Estimates for ideal, clean interfaces

crystal, method, remark, result
P63/m Nb3Se4(10-10) on Fm-3m Ca(100), estimated r2SCAN+rVV10, -, work of separation (WoS) 1.5 J/m2
Cmcm ZrGe2(010) on I4/mmm BaO2(001), estimated r2SCAN+rVV10, this method failed a lab check: work of separation, work of separation (WoS) 4.1 J/m2
SiO2(100) (P41212) deposited on SnS(100), estimated r2SCAN+rVV10, -, work of separation (WoS) 1.2 J/m2
Sb(0001) in contact with WSi-terminated W5Si3(110) (W5Si3 structure), estimated r2SCAN+rVV10, "this method has passed no lab check, and failed one on pairs that react", interfacial cleavage energy 2.2 J/m2